The following values are all machine-learning estimates of the named functional's results, rather than calculations or measurements. Some random noise has been added.

The value we adopt for the ML-predicted r2SCAN+rVV10 relaxed interfacial work of separation of a layer of Au(111) on a substrate of SnO2(110) (rutile structure) with 9.3e14 atoms/cm² of Cl sandwiched between them (remark: this method failed a lab check: a work of adhesion's change between two substrates) is about 1.0 J/m².
Method: ML-predicted HSE06; property: binding energy (energy released when two neutral defects form a neutral pair); structure: Ta substituting for Zr immediately neighbouring Co at a site normally held by Zr in ZrO2; value: 3.58 eV.
Note on anatase TiO2 with one Zr atom in place of a host Ti atom sitting right next to the V_Ti defect: pair stabilization energy (energy saved by combining two neutral defects into a neutral complex) with ML-predicted HSE06 is -0.3 eV.
For the defect-pair binding energy for one Mo atom in an interstitial position adjacent to one Ru atom in an interstitial position in silicon (remark: all defects neutral), the ML-predicted HSE06 value is 1.05 eV.
Method: ML-predicted HSE06; property: pair binding energy (neutral charge states, negative if unbound); structure: C with S occupying one C site sitting right next to substitutional La on the C site; value: 3.1 eV.
Our ML-predicted HSE06 estimate of the defect-pair binding energy for the N interstitial and an interstitial Ag atom on neighbouring sites in InGaZnO4 (remark: all defects neutral) is about 2.6 eV.
For the interface between Cr(110) and CaF2(111) (fluorite structure) containing 0.19 ML of H (remark: not checked against measurements), the relaxed work of separation expected from ML-predicted r2SCAN is 0.41 J/m2.
The ML-predicted r2SCAN value of the interface segregation energy (lowest-energy interface site minus semiconductor bulk site) for an interstitial S atom in the interfacial region of Mo3Ga/Si(111) (remark: an idealized interface) is -2.8 eV.
